These calculated values have been blurred a little, so none is exact.

The ΔE_seg (GaAs bulk → interface) obtained with approximate DFT (r2SCAN) for Al in place of Ga or In at the interface of In0.25Ga0.75As on GaAs(001) (0.78×10¹⁴ per cm²) is about 0.01 eV.
For P in place of As at the interface of In0.5Al0.5As on In0.5Ga0.5As(001) (0.72×10¹⁴ per cm²), approximate DFT (r2SCAN) gives the ΔE_seg (In₀.₅Ga₀.₅As bulk → interface) as -0.2 eV.
The value we adopt for the approximate DFT (r2SCAN) ΔE_seg (GaAs bulk → interface) of Cu as an interstitial at the interface of Al0.25Ga0.75As on GaAs(001) (0.78×10¹⁴ per cm²) is -0.02 eV.
Method: approximate DFT (r2SCAN); property: ΔE_seg (In₀.₅Al₀.₅As bulk → interface); structure: Mg in place of Al, Ga or In at the interface of In0.5Al0.5As on In0.5Ga0.5As(001) (0.72×10¹⁴ per cm²); value: about -0.1 eV.
Result for Se_As or Se_P at the In₀.₅Al₀.₅As/InP(001) interface (1.43×10¹⁴/cm²), approximate hybrid DFT (HSE06) level, ΔE_seg (In₀.₅Al₀.₅As bulk → interface): about -0.1 eV.
The short answer is that the approximate hybrid DFT (HSE06) ΔE_seg (In₀.₅Ga₀.₅P bulk → interface) for the In₀.₅Al₀.₅P/In₀.₅Ga₀.₅P(001) heterostructure with an interfacial P atom replaced by N (1.55×10¹⁴/cm²) is about -0.62 eV.
For the ΔE_seg (In₀.₅Ga₀.₅As bulk → interface) of the In₀.₅Al₀.₅As/In₀.₅Ga₀.₅As(001) heterostructure with an interfacial As atom replaced by O (1.44×10¹⁴/cm²), approximate hybrid DFT (HSE06) yields about -0.91 eV.
Within approximate hybrid DFT (HSE06), the interface segregation energy E_seg with respect to bulk Ge for P in place of Ge or Si at the interface of Ge on Si(001) (1.69×10¹⁴ per cm²) comes to about -0.33 eV.
When an interstitial fluorine atom at the interface of Al₀.₂₅Ga₀.₇₅N grown on (0001)-oriented GaN (2.85×10¹⁴/cm²) is treated with approximate hybrid DFT (HSE06), the ΔE_seg (Al₀.₂₅Ga₀.₇₅N bulk → interface) is about -0.05 eV.
